ML estimates for materials that may not exist.

ML-DFT (r2SCAN) run on IrGeS (P2₁/c) finished: static dielectric constant = 21.3
ML-r²SCANh run on KNbS₅ (P2₁/c) finished: static dielectric constant = 8.8
ML-r²SCAN and r²SCAN+rVV10 run on PrScSe3 (Cmcm) finished: static dielectric constant = 20.5
ML-r²SCAN+U and HSE06 run on LiMnGaCuO₄ (P2₁/c) finished: static dielectric constant = 10.1
ML-r²SCAN and r²SCAN+rVV10 run on La2Ge2Pt3O13 (Pm) finished: static dielectric constant = 14.1
ML-r²SCAN+U and HSE06 run on Magnéli phase Ti₈O₁₅ finished: static dielectric constant = 50.5
ML-r²SCAN+U and HSE06 run on NiNb₇V₇AsO₃₂ (P1) finished: static dielectric constant = 31.6
ML-DFT (r2SCAN) run on SrMg₂₈CdZn₂O₃₂ (I4/mmm) finished: static dielectric constant = 12.7
ML-DFT (r2SCAN) run on La₃KO₆ (P2/m) finished: static dielectric constant = 17.5
ML-HSE06+D3 run on Sr(PF₆)₂ (P4̄m2) finished: static dielectric constant = 4.19
ML-r²SCANh run on Ba₂SiTe₂Se₂ (P2₁/m) finished: static dielectric constant = 11.4
ML-r²SCAN and HSE06 run on Gd2Fe2O3S2 (I4/mmm) finished: static dielectric constant = 25.4
ML-r²SCANh run on LiTaSeF₄ (P4/nmm) finished: static dielectric constant = 6.31
ML-DFT (r2SCAN) run on GaNbWO6 (P21) finished: static dielectric constant = 39.2
ML-r²SCAN and r²SCAN+rVV10 run on LiIn₄AlTe₈ (Pmm2) finished: static dielectric constant = 11.4
ML-r²SCAN and r²SCAN+rVV10 run on ThTe₂ (P4/ncc) finished: static dielectric constant = 27.4
ML-r²SCAN+rVV10 run on Rb2NiSe3 (Pnma) finished: static dielectric constant = 9.7
ML-r²SCAN+U+rVV10 and HSE06 run on FeSnF₆ (Immm) finished: static dielectric constant = 5.25
ML-DFT (r2SCAN) run on K₂RbAs₂NO₉ (R3m) finished: static dielectric constant = 5.80
ML-r²SCAN and r²SCAN+rVV10 run on RbSrI₃ (Pnma) finished: static dielectric constant = 6.29
ML-r²SCAN and r²SCAN+rVV10 run on Y₂Te₃ (R3̄) finished: static dielectric constant = 15.6
ML-r²SCAN+U and HSE06 run on BaFeOsO₆ (P312) finished: static dielectric constant = 17.4
ML-r²SCANh run on Al₄BiSb₃ (I4̄2m) finished: static dielectric constant = 12.1
ML-r²SCAN+U and HSE06 run on Ba₂W₃S₁₀ (C2/m) finished: static dielectric constant = 13.7
ML-r²SCANh run on Al₅As₃S₃ (Pmm2) finished: static dielectric constant = 8.4
ML-r²SCAN and r²SCAN+rVV10 run on MgVCdNO7 (P-1) finished: static dielectric constant = 8.5
ML-r²SCAN and r²SCAN+rVV10 run on CsTaW8Se6S12 (P63/mmc) finished: static dielectric constant = 9.3
ML-PBEsol+U run on V₇Fe₈PbO₂₄ (R3̄) finished: static dielectric constant = 41.9
ML-r²SCAN and r²SCAN+rVV10 run on SOF₂ (P2₁) finished: static dielectric constant = 4.04
ML-DFT (r2SCAN) run on Sc2GeO5 (C2/c) finished: static dielectric constant = 12.1
ML-DFT (r2SCAN) run on Ba₈YBi₃Sb₄O₂₄ (R3) finished: static dielectric constant = 31.2
ML-DFT (r2SCAN) run on Cs₂CaAlS₃ (C2/m) finished: static dielectric constant = 8.7